Compound & Space group & Case & Method & Barrier height for migration [eV] \\
\hline
hexagonal BaPt$_{9}$Ru$_{2}$ & P6/mmm & Ba diffusion via vacancies, path: the easiest & ML-r²SCAN on a learned potential's paths & 2.58 \\
wolframite-type nickel tungstate & - & O diffusion via vacancies, ion charge: -2, path: the easiest & ML-HSE06 on a learned potential's paths & 1.34 \\
trigonal Ca$_{5}$O$_{15}$Ta$_{4}$ & P-3m1 & O diffusion via vacancies, ion charge: -2, path: the easiest & ML-r²SCAN on a learned potential's paths & 0.92 \\
TiO2 & Pbca & O migration by the vacancy mechanism, charge: -2, path: the easiest & ML-r²SCAN on a learned potential's paths & 1.04 \\
BaScO(BO3) & Pnma & Ba migration by the interstitial mechanism, charge: 2, path: the easiest & ML-HSE06 on a learned potential's paths & 0.48 \\
cubic HNi$_{2}$Pt$_{2}$ & Fd-3m & Pt$_{\mathrm{i}}$ diffusion, path: the easiest & ML-r²SCAN on a learned potential's paths & 0.62 \\
Ba3InAl2O8 & C2/m & O migration by the vacancy mechanism, charge: -2, path: the easiest & ML-r²SCAN on a learned potential's paths & 0.82 \\
TlFePuO6 & C2/c & Tl migration by the interstitial mechanism, charge: 3, path: the easiest & ML-HSE06 on a learned potential's paths & 0.55 \\
orthorhombic CoFe & Pnma & Co$_{\mathrm{i}}$ diffusion, path: the easiest & ML-r²SCAN on a learned potential's paths & 0.28 \\
LaAsO3 & P21/m & As migration by the interstitial mechanism, charge: 3, path: the easiest & ML-r²SCAN on a learned potential's paths & 0.48 \\
tetragonal GaZn & P4/mmm & Zn$_{\mathrm{i}}$ diffusion, path: the easiest & ML-r²SCAN on a learned potential's paths & 0.01 \\
hexagonal P$_{3}$Sn$_{5}$ & P6$_{3}$/mcm & Sn diffusion via vacancies, path: the easiest & ML-r²SCAN on a learned potential's paths & 0.59 \\
Ba3HfZr2CO11 & P-1 & Ba migration by the interstitial mechanism, charge: 2, path: the easiest & ML-HSE06 on a learned potential's paths & 0.74 \\
Mg4CdHg2Sb4Te13 & Cc & Cd migration by the vacancy mechanism, charge: 2, path: the easiest & ML-HSE06 on a learned potential's paths & 1.18 \\
cubic Cd$_{7}$O$_{8}$Zn & F-43m & O$_{\mathrm{i}}$ diffusion, path: the easiest & ML-r²SCAN+rVV10 on a learned potential's paths & 1.19 \\
tetragonal Ba$_{7}$O$_{24}$Sn$_{8}$Sr & I4mm & Ba diffusion via vacancies, ion charge: 2, path: the easiest & ML-HSE06 on a learned potential's paths & 4.19 \\
Ba3Ni2O7 & I4/mmm & Ba migration by the vacancy mechanism, charge: 2, path: the easiest & ML-r²SCAN+U on a learned potential's paths & 2.04 \\
Rh3Ge2S2 & R-3m & S migration by the interstitial mechanism, path: the easiest & ML-r²SCAN on a learned potential's paths & 0.59 \\
cubic Zn$_{2}$TiO$_{4}$ (zinc orthotitanate) & Fd-3m & Zn diffusion via vacancies, ion charge: 2, path: the easiest & ML-r²SCAN+U on a learned potential's paths & 0.53 \\
rhombohedral GeIn$_{2}$MgO$_{6}$ & R3 & Mg diffusion via vacancies, ion charge: 2, path: the easiest & ML-r²SCAN on a learned potential's paths & 3.27 \\
KLiMo3O10 & Pnma & Li migration by the vacancy mechanism, charge: 1, path: the easiest & ML-r²SCAN on a learned potential's paths & 1.17 \\
trigonal O$_{6}$Pt$_{2}$Rh & P-3m1 & O diffusion via vacancies, path: the easiest & ML-r²SCAN on a learned potential's paths & 2.41 \\
rhombohedral Mg$_{2}$GeO$_{4}$ (magnesium orthogermanate) & R-3 & Mg diffusion via vacancies, ion charge: 2, path: the easiest & ML-HSE06 on a learned potential's paths & 0.81 \\
hexagonal Na$_{2}$O$_{2}$ (sodium peroxide) & P6$_{3}$/mmc & Na$_{\mathrm{i}}$ diffusion, ion charge: 1, path: the easiest & ML-r²SCAN on a learned potential's paths & 0.24 \\